Surrogate-model predictions

1. film of Pnnm FeSe<sub>2</sub>(001) on R-3 MgPdF<sub>6</sub>(0001): ML-estimated r2SCAN+rVV10 ideal work of separation (W<sub>sep</sub>) 1.46 J/m^2
2. Pm-3m MgAu(100) on P63/mmc WS2(0001): ML-estimated r2SCAN+rVV10 (remark: this method failed a lab check: work of separation) ideal work of separation (W<sub>sep</sub>) 1.02 J/m^2
3. film of P4<sub>2</sub>/mnm CoGa<sub>3</sub>(100) on F-43m CdS(110): ML-estimated r2SCAN+rVV10 (remark: this method failed a lab check: work of separation) ideal work of separation (W<sub>sep</sub>) 1.04 J/m^2
4. film of C2/m BaBiO<sub>3</sub>(111) on F-43m InP(100): ML-estimated r2SCAN+rVV10 ideal work of separation (W<sub>sep</sub>) 1.8 J/m^2
5. film of Fm-3m NbC(100) on I4/mmm Bi<sub>2</sub>O<sub>2</sub>Te(101): ML-estimated r2SCAN+rVV10 (remark: this method failed a lab check: work of separation) ideal work of separation (W<sub>sep</sub>) 0.76 J/m^2
6. film of I4/mmm Na<sub>2</sub>HgO<sub>2</sub>(110) on Aea2 Si<sub>2</sub>CN<sub>4</sub>(100): ML-estimated r2SCAN+rVV10 ideal work of separation (W<sub>sep</sub>) 1.67 J/m^2
7. Fm-3m HfO2(110) on C2/c BiO2(100): ML-estimated r2SCAN+rVV10 ideal work of separation (W<sub>sep</sub>) 1.4 J/m^2
8. face-centered cubic Ag (111)/cubic Tl2PtCl6 (111): ML-estimated r2SCAN+rVV10 (remark: this method failed a lab check: work of separation) ideal work of separation (W<sub>sep</sub>) 0.86 J/m^2
9. Pnma SrHfO3(010) on P4/nmm NdOCl(001): ML-estimated r2SCAN+rVV10 ideal work of separation (W<sub>sep</sub>) 0.73 J/m^2
10. film of Pm-3n W(100) on Pm-3n Cr<sub>3</sub>Si(100): ML-estimated r2SCAN+rVV10 ideal work of separation (W<sub>sep</sub>) 5.35 J/m^2
11. P4/nmm LiOH(001) on P63/mmc MoSe2(0001): ML-estimated r2SCAN+rVV10 ideal work of separation (W<sub>sep</sub>) 0.21 J/m^2
12. Cmcm BaPd(111) on P6/mmm HfB2(11-20): ML-estimated r2SCAN+rVV10 ideal work of separation (W<sub>sep</sub>) 2.41 J/m^2
13. I41/amd BaCu2O2(001) on I4/mmm Ba3In2O6(001): ML-estimated r2SCAN+rVV10 ideal work of separation (W<sub>sep</sub>) 1.68 J/m^2
14. film of I4/mmm Pt<sub>2</sub>Si(112) on Fm-3m NdSe(100): ML-estimated r2SCAN+rVV10 ideal work of separation (W<sub>sep</sub>) 2.09 J/m^2
15. Li(110)/YVO<sub>4</sub>(100) interface: ML-estimated r2SCAN+rVV10 (remark: this method failed a lab check: a work of adhesion's change between two substrates) separation work 1.21 J/m^2
16. film of P-6m2 TaN(11-20) on Im-3m Li(110): ML-estimated r2SCAN+rVV10 ideal work of separation (W<sub>sep</sub>) 2.55 J/m^2
17. film of Fm-3m CoSi<sub>2</sub>(111) on Pm-3m YB<sub>6</sub>(111): ML-estimated r2SCAN+rVV10 ideal work of separation (W<sub>sep</sub>) 2.21 J/m^2
18. film of Pnnm CrB<sub>4</sub>(100) on P2/c GdTaO<sub>4</sub>(001): ML-estimated r2SCAN+rVV10 (remark: this method failed a lab check: work of separation) ideal work of separation (W<sub>sep</sub>) 2.09 J/m^2
19. film of P6<sub>3</sub>/mmc Lu(10-10) on Cmcm ScSi(111): ML-estimated r2SCAN+rVV10 ideal work of separation (W<sub>sep</sub>) 2.31 J/m^2
20. P-3m1 Ta2C(01-11) on P21/m V2O5(001): ML-estimated r2SCAN+rVV10 (remark: this method failed a lab check: work of separation) ideal work of separation (W<sub>sep</sub>) 2.92 J/m^2
21. film of Pm-3m CoGa(110) on Pm-3m TiRe(100): ML-estimated r2SCAN+rVV10 ideal work of separation (W<sub>sep</sub>) 4.38 J/m^2
22. film of P-3m1 Nd<sub>2</sub>O<sub>2</sub>Se(01-11) on F-43m ZnS(110): ML-estimated r2SCAN+rVV10 ideal work of separation (W<sub>sep</sub>) 0.71 J/m^2
23. film of Fd-3m YPt<sub>2</sub>(111) on Pm-3m TiIr<sub>3</sub>(100): ML-estimated r2SCAN+rVV10 ideal work of separation (W<sub>sep</sub>) 4.49 J/m^2
24. film of Fm-3m Pb(111) on C2/m BaBiO<sub>3</sub>(10-1): ML-estimated r2SCAN+rVV10 (remark: this method failed a lab check: work of separation) ideal work of separation (W<sub>sep</sub>) 1.19 J/m^2